ML estimates (not calculations):

Compound; Space group; Theory; Remark; Result
amorphous SiO₂/HfO₂ gate stack with PO_x dipole layer; -; ML-DFT (r2SCAN); "a learned potential made the glass; this method failed a lab check; the HfO2 is largely crystalline"; threshold-voltage change (ΔV_TH) -0.48 V
La3FeS3Si2; P6422; ML-DFT (r2SCAN); -; ΔH_f -1.5 eV atom⁻¹
crystalline Ag₃Ba/a-ZrO₂ stack; -; ML-DFT (r2SCAN); a learned potential made the glass; W_sep (unrelaxed) 1.8 J/m2
Si₁₋ₓGeₓ (x = 0.5)/Si₁₋ₓGeₓ (x = 0.25) heterostructure on Si₀.₀₉₃₇₅Ge₀.₉₀₆₂₅(001); -; ML-HSE06 + SOC; this method failed a lab check; CBO (Si₀.₇₅Ge₀.₂₅ relative to Si₀.₅Ge₀.₅) -0.2 eV
ZnInPSe; R3m; ML-DD-RSH-CAM with spin-orbit coupling; -; predicted bandgap energy 1.9 eV
cubic ScTcSn₄(211) slab; #229; an ML model of the study of adsorption in HSE06+D4 (starting from r2SCAN's structures); -; H adsorption energy (HSE06+D4) -0.5 eV
crystalline Mo3WN4 on amorphous ZrO2 with 4.5 O/nm² between them; -; ML-DFT (r2SCAN); a learned potential made the glass; W_sep (unrelaxed) 3.9 J/m2
a-SiO₂-La₂O₃-MgO (29.9 mol% La₂O₃ and 7.8 mol% MgO, balance SiO₂); -; an ML model of a learned potential; -; mass density ρ_m 4.5 g/cm^3